AgZnPO4 (P21/c), (010) surface, from the bulk band edges; ML-r2SCAN meta-GGA; valence band maximum below the vacuum level 6.66 eV
monolayer arsenene on Ag(111); ML-r2SCAN+rVV10; ideal work of separation (unrelaxed) 0.83 J m-2
BaSe (Fm-3m), interstitial Ba (Ba_i) diffusion, ion charge: 2, path: the easiest; ML-r2SCAN+rVV10 on a learned potential's paths; migration energy 0.77 eV
ZrOs contact on 3C-SiC (110); ML-r2SCAN meta-GGA; interfacial energy 1.90 J m-2
glassy SiLaOxNy (Si:La = 71:29, O:N = 94:6); an ML model of a learned potential; mass density 3.58 g/cm3
Tb3DyO6 (R3); ML-r2SCAN meta-GGA; clamped-ion permittivity ε∞ computed with the r2SCAN functional 3.91
In5KTe6Se8S3 (C2/m); an ML model of an optimally tuned hybrid with spin-orbit coupling; predicted electronic band gap 1.40 eV
ZnSiSb2 (I-42d), (110) surface; ML-r2SCAN+rVV10; surface energy σ 0.76 J m-2